Estimates, from a fitted model

For each compound: ML-estimated enthalpy of formation ΔH_f [eV/atom]; ML-estimated average volume per atom [Å³]; ML-estimated melting point [K]
Pt2Te is -0.18 19.18 1507
FeNa2S2 is -1.06 20.9 1115
TiNa2Br6 is -1.57 30.1 675
rhombohedral TmBrS (#166) is -2.30 27.7 1594
Cu2Se2N is 0.15 17.56 781
Bi3CdSe3I5 is -0.42 34.0 813
Co3SO6 is -1.45 11.34 1391
Zr6Si5 is -1.02 17.93 2516